1. Cmce BaSiN2(010) on Ama2 Ca2GeTe4(100): ML-r²SCAN+rVV10 (remark: this method failed a lab check) separation work 0.56 J/m2
2. Si(111) (Fd$\bar{3}$m)/BAsO$_4$(100) (I$\bar{4}$): ML-r²SCAN+rVV10 (remark: this method failed a lab check) separation work 1.84 J/m2
3. Co$_2$MnSi(110) (Fm$\bar{3}$m)/Cu$_2$O(110) (Pn$\bar{3}$m): ML-r²SCAN+rVV10 (remark: this method failed a lab check) separation work 2.35 J/m2
4. KNdS$_2$(0001) (R$\bar{3}$m)/MgSc$_2$S$_4$(110) (Fd$\bar{3}$m): ML-r²SCAN+rVV10 (remark: this method failed a lab check) separation work 0.61 J/m2
5. Fm-3m AcH2(110) on Pm-3m KHgF3(100): ML-r²SCAN+rVV10 (remark: this method failed a lab check) separation work 4.11 J/m2
6. Pmc21 InGaN2(100) [wurtzite (11-20)] on P63/mmc PtSn(10-10): ML-r²SCAN+rVV10 (remark: this method failed a lab check) separation work 1.68 J/m2
7. TlBiS$_2$(0001) (R$\bar{3}$m)/CaMg$_2$N$_2$(0001) (P$\bar{3}$m1): ML-r²SCAN+rVV10 (remark: this method failed a lab check) separation work 0.41 J/m2
8. GaSe(0001) (P6$_3$/mmc)/CdGeAs$_2$(110) (I$\bar{4}$2d): ML-r²SCAN+rVV10 (remark: this method failed a lab check) separation work 0.22 J/m2
9. Im-3m W(110) on Fddd TiSi2(111): ML-r²SCAN+rVV10 (remark: this method failed a lab check) separation work 4.17 J/m2
10. P-3m1 Ni2In3(01-11) on Fm-3m YSb(100): ML-r²SCAN+rVV10 (remark: this method failed a lab check) separation work 1.23 J/m2
11. Ti$_5$Te$_4$(110) (I4/m)/Ti(0001) (P6$_3$/mmc): ML-r²SCAN+rVV10 (remark: this method failed a lab check) separation work 2.20 J/m2
12. Ge$_4$As$_2$Te$_7$(0001) (R$\bar{3}$m)/HfO$_2$(010) (Pbca): ML-r²SCAN+rVV10 (remark: this method failed a lab check) separation work 0.42 J/m2